Please note that all values here are machine-learned estimates of the indicated method's results, not actual calculations or measurements. Some random noise has been added.

Estimated segregation energy (negative when the best interface site is more stable than a site inside the semiconductor) for the fluorine interstitial at the junction of Hf3Si2 and Si (111) (remark: an idealized interface) (ML-estimated r2SCAN meta-GGA): about -0.9 eV.
For the segregation energy (final minus initial energy as the dopant leaves the semiconductor interior for the best interface site) of carbon at a site normally held by Si at the interface of amorphous Zn0.7Zr0.3O1.3 on Si (100) (remark: an idealized interface; a learned potential made the glass), ML-estimated r2SCAN meta-GGA yields -0.64 eV.
System: the TaSn2/Si (100) interface with boron at an interstitial site (remark: an idealized interface); functional: ML-estimated r2SCAN meta-GGA; segregation energy per dopant atom: -3.07 eV.
Density functional theory with ML-estimated r2SCAN meta-GGA puts the interfacial segregation energy (energy at the preferred interface site, taking the semiconductor interior as zero) for the C_i defect where Sc3Si5 meets Si (100) (remark: an idealized interface) at about -2.7 eV.
What does ML-estimated r2SCAN meta-GGA give for the segregation energy (negative when the best interface site is more stable than a site inside the semiconductor) of the Ru/Si (110) heterointerface hosting the Ni_i defect (remark: an idealized interface)? -1.4 eV.
